Estimated by a model fitted to DFT

ML-estimated r2SCAN+rVV10 predicts that B2 HoRh(110) with a fcc Co(100) overlayer has a work of separation (WoS) of 3.44 J/m2.
ML-estimated r2SCAN+rVV10 predicts that cubic GaP(110) with a tetragonal TiAl(101) overlayer (remark: this method failed a lab check: work of separation) has a work of separation (WoS) of 2.06 J/m2.
ML-estimated r2SCAN+rVV10 gives trigonal Ag<sub>2</sub>F(01-11) with a tetragonal MoSi<sub>2</sub>(101) overlayer a work of separation (WoS) of 2.07 J/m2.
ML-estimated r2SCAN+rVV10 gives Fm-3m K2S(110) on Ia-3 Dy2O3(110) a work of separation (WoS) of 0.98 J/m2.
ML-estimated r2SCAN+rVV10 gives hexagonal AuSn(10-11) with a rhombohedral Y<sub>2</sub>C(0001) overlayer a work of separation (WoS) of 2.71 J/m2.
ML-estimated r2SCAN+rVV10 gives chalcopyrite CuInTe<sub>2</sub>(110) with a tetragonal HfSiS(001) overlayer (remark: this method failed a lab check: work of separation) a work of separation (WoS) of 0.23 J/m2.
ML-estimated r2SCAN+rVV10 gives Fm-3m NiSi2(110) on Pbca HfO2(010) (remark: this method failed a lab check: work of separation) a work of separation (WoS) of 1.06 J/m2.
ML-estimated r2SCAN+rVV10 gives cubic ZrRu(100) with a fcc Ag(110) overlayer a work of separation (WoS) of 2.84 J/m2.
ML-estimated r2SCAN+rVV10 gives the Ni(001)/CdF<sub>2</sub>(110) interface (remark: this method failed a lab check: a work of adhesion's change between two substrates) an interfacial cleavage energy of 1.36 J/m2.
ML-estimated r2SCAN+rVV10 gives cubic Mg<sub>2</sub>Sn(111) with a rock-salt PaN(111) overlayer (remark: this method failed a lab check: work of separation) a work of separation (WoS) of 1.69 J/m2.
ML-estimated r2SCAN+rVV10 predicts that rhombohedral Ba<sub>3</sub>Nb<sub>2</sub>O<sub>8</sub>(01-12) with a trigonal Ta<sub>2</sub>C(0001) overlayer (remark: this method failed a lab check: work of separation) has a work of separation (WoS) of 1.08 J/m2.
ML-estimated r2SCAN+rVV10 predicts that cubic RbF(100) with a hexagonal Ru<sub>2</sub>B<sub>3</sub>(10-12) overlayer (remark: this method failed a lab check: work of separation) has a work of separation (WoS) of 0.54 J/m2.
ML-estimated r2SCAN+rVV10 predicts that RuAl(110) on KCl(110) (rock salt structure) (remark: this method failed a lab check: a work of adhesion's change between two substrates) has an interfacial cleavage energy of 0.48 J/m2.
ML-estimated r2SCAN+rVV10 predicts that monoclinic Ir<sub>4</sub>Si<sub>5</sub>(100) with a rhombohedral Pt<sub>3</sub>Te<sub>4</sub>(0001) overlayer has a work of separation (WoS) of 1 J/m2.
ML-estimated r2SCAN+rVV10 gives I41md NbP(001) on I4/mmm La2BiO2(103) a work of separation (WoS) of 2.35 J/m2.
ML-estimated r2SCAN+rVV10 gives trigonal MgI<sub>2</sub>(0001) with a fcc Cu(110) overlayer (remark: this method failed a lab check: work of separation) a work of separation (WoS) of 0.41 J/m2.
ML-estimated r2SCAN+rVV10 gives tetragonal Sr<sub>4</sub>P<sub>2</sub>O(001) with a cubic Ir(110) overlayer (remark: this method failed a lab check: work of separation) a work of separation (WoS) of 2.34 J/m2.
ML-estimated r2SCAN+rVV10 predicts that Fd-3m YPt2(111) on Pnma NdGaO3(110) (remark: this method failed a lab check: work of separation) has a work of separation (WoS) of 2.55 J/m2.
ML-estimated r2SCAN+rVV10 gives bcc Li(100) with a tetragonal Ta<sub>3</sub>B<sub>2</sub>(111) overlayer a work of separation (WoS) of 2.39 J/m2.
ML-estimated r2SCAN+rVV10 gives rhombohedral InF<sub>3</sub>(01-12) with a cubic SrTl(111) overlayer (remark: this method failed a lab check: work of separation) a work of separation (WoS) of 2.86 J/m2.
ML-estimated r2SCAN+rVV10 predicts that cubic LaRu<sub>2</sub>(111) with a cubic ScB<sub>12</sub>(111) overlayer has a work of separation (WoS) of 4.57 J/m2.
ML-estimated r2SCAN+rVV10 predicts that Pbcn V2C(010) on Pnma Ca2SiO4(100) (remark: this method failed a lab check: work of separation) has a work of separation (WoS) of 1.62 J/m2.
ML-estimated r2SCAN+rVV10 gives Fm-3m YH2(111) on R-3m SrNiF6(10-10) (remark: this method failed a lab check: work of separation) a work of separation (WoS) of 5.58 J/m2.
ML-estimated r2SCAN+rVV10 gives tetragonal Nb<sub>21</sub>S<sub>8</sub>(100) with a β′-TaRu(110) overlayer a work of separation (WoS) of 4.02 J/m2.